Machine-learning estimates, not calculations

* monoclinic HfO2, Zr on the Hf site beside substitutional O on the Hf sublattice: ML-HSE06 (remark: shallow levels aren't counted) transition level for -2/-3 relative to the VBM 4.27 eV